Estimates, from a fitted model

Short answer: ML-estimated Debye temperature of Zr0.9Hf0.1As1.4Se0.5 is 490 K.
Typical value at room temperature, ML-estimated Debye temperature of Pb0.8Sn0.27Se0.73Te0.2: 190 K
Actually the ML-estimated Debye temperature of V0.7Al0.3 is 621 kelvins.